## Sr4Au3Br (Cmmm)
ML-DFT (r2SCAN) results
volume-normalised absorption cross-section of a small spherical particle in water over 700–1350 nm: 9.4 μm²/μm³

## V₄Mo₃Mn (P4/mmm)
ML-DFT (r2SCAN) results
volume-normalised absorption cross-section of a small spherical particle in water over 700–1350 nm: 3.60 μm²/μm³